Task: estimate the ML-r²SCAN+rVV10 result for C18H12N2O2 in P-1.
Answer: estimated band-gap energy 2.23 eV

Q: What does ML-r2SCAN give for KGaBi in Pbcm?
A: The estimated band-gap energy is 0.00 eV.

Q: What does ML-r²SCAN+rVV10 give for C5H13NF7 in P21?
A: The estimated band-gap energy is 7.36 eV.

Q: What does ML-r2SCAN give for SrPdP₂ in Cmcm?
A: The estimated band-gap energy is 0.00 eV.

Q: What does ML-r2SCAN give for Y2Mn25Co3Si20 in Cmc21?
A: The estimated band-gap energy is 0.00 eV.

Q: What does ML-r2SCAN give for Ta5Zn3 in Im-3m?
A: The estimated band-gap energy is 0.00 eV.

Q: What does ML-r2SCAN give for Hf₂Rh₃ in C2/m?
A: The estimated band-gap energy is 0.00 eV.

Task: estimate the ML-r2SCAN result for LiNbO₂F₂ in Pc.
Answer: estimated band-gap energy 3.79 eV

Task: estimate the ML-r²SCAN+rVV10 result for CsLiIrF₆ in Pnn2.
Answer: estimated band-gap energy 0.52 eV

Q: What does ML-r2SCAN give for Ba₁₂InAg₅ in C2/m?
A: The estimated band-gap energy is 0.00 eV.

Q: What does ML-r2SCAN give for Ca₂Mg₂BeCuCO₈ in P1̄?
A: The estimated band-gap energy is 1.36 eV.

Task: estimate the ML-r²SCAN+rVV10 result for C22H16Br2Se6O4 in P-1.
Answer: estimated band-gap energy 0.75 eV